Output of a DFT surrogate (not calculations)

According to ML-DFT-r2SCAN, ScAg2Fe3 in P4/mmm has an elastic modulus c12 of 84 GPa.
At the ML-r2SCAN+rVV10 with HSE06 band edges level, tetragonal AgAlSe2(101) covered by hexagonal LiPd(10-10) (remark: this method failed a lab check) shows a p-type Schottky barrier of 1.52 eV.